# Surrogate-model predictions for known or invented materials (not first-principles results)

At the ML-r²SCAN+U level, LiAsO$_{2}$ (space group R-3m, #166) shows a m$_{e}$* of 0.63 m0.
According to ML-r²SCAN+rVV10, Ba$_{2}$(C$_{2}$HO$_{4}$)$_{2}$(C$_{2}$O$_{4}$)·2H$_{2}$O (space group P2$_{1}$/c, #14) has a m$_{e}$* of 5.3 m0.
According to ML-r2SCAN meta-GGA, C$_{42}$H$_{22}$N$_{8}$O$_{2}$ (space group C2, #5) has a m$_{e}$* of 5.4 m0.
According to ML-r²SCAN+U+rVV10, ordered VI$_{0.5}$Br$_{1.5}$ (space group C2/m, #12) has a m$_{e}$* of 3.0 m0.
According to ML-r2SCAN meta-GGA, Ba$_{3}$Sc$_{2}$O$_{5}$F$_{2}$ (space group I4/mmm, #139) has a m$_{e}$* of 0.74 m0.
According to ML-r2SCAN meta-GGA, Al3RhS6 (space group P-4) has a m$_{e}$* of 1.04 m0.
According to ML-r²SCAN+rVV10, ordered Cs$_{0.25}$Rb$_{0.75}$I (space group Cmmm, #65) has a m$_{e}$* of 0.35 m0.
According to ML-r2SCAN meta-GGA, NaMoO$_{2}$(IO$_{4}$) (space group P2$_{1}$/c, #14) has a m$_{e}$* of 4.1 m0.